Machine-learning estimates, not calculations

litharge-type SnO, Ti occupying one Sn site immediately neighbouring Al occupying one Sn site / ML-predicted HSE06 / binding energy (positive if they attract) (Fermi level at the conduction band's bottom) -0.02 eV
wurtzite AlN (space group P63mc), nearest-neighbour pair of a single Te atom replacing N and O at a site normally held by N / ML-predicted HSE06 (remark: shallow levels aren't counted) / ε(+2/0) − E_V 4.24 eV
cubic diamond (C), Au substituting for C next to an extra, interstitial Na atom / ML-estimated HSE06 (remark: shallow levels aren't counted) / -1/-2 level below the conduction band minimum 1.24 eV
β-Ga2O3, Sn(i) in charge state 0 / surrogate r2SCAN / migration energy 0.58 eV
sapphire (Al2O3), nearest-neighbour configuration of a vacancy on the Al sublattice and one Na atom in place of a host Al atom / ML-predicted HSE06 / binding energy of the pair in charge state 0 2.16 eV
baddeleyite-type HfO2, 1NN complex of one Cu atom in an interstitial position with one F atom in an interstitial position / ML-estimated HSE06 / reaction energy gain for Cu_i(+2) + F_i(0) → Cu_i–F_i(+2) 0.57 eV
germanium, extra, interstitial iron atom beside a Zn_Ge substitution / ML-predicted HSE06 (remark: shallow levels aren't counted) / transition level for 0/-1 relative to the VBM 0.21 eV
anatase TiO2 (space group I41/amd), 1NN complex of Fe at a site normally held by Ti with Nb substituting for Ti / ML-predicted HSE06 / pair binding energy (Fe_Ti(-1) + Nb_Ti(+1) → Fe_Ti–Nb_Ti(0)) 0.12 eV